Surrogate-model predictions

Task: estimate the surrogate HSE06 result for Re on Hf's site next to S on O's site in monoclinic HfO2 (P21/c).
Answer: complex binding energy for total charge 0 0.77 eV

Q: What does estimated HSE06 give for Li on Ga's site next to interstitial F in beta-Ga2O3 (C2/m)?
A: The energy gain upon Li_Ga(0) + F_i(0) → Li_Ga–F_i(0) is 1.58 eV.

Q: What does ML-predicted HSE06 give for a complex of B in place of one Hf atom and C on the Zr site in Hf0.5Zr0.5O2 in hafnia's polar orthorhombic form, with Hf and Zr in alternate (001) planes?
A: The energy gain upon B_Hf(-2) + C_Zr(-4) → B_Hf–C_Zr(-6) is 0.09 eV.

Q: What does surrogate HSE06 give for the C_N-La_Al pair in w-AlN?
A: The binding energy of the +5 complex is 1.67 eV.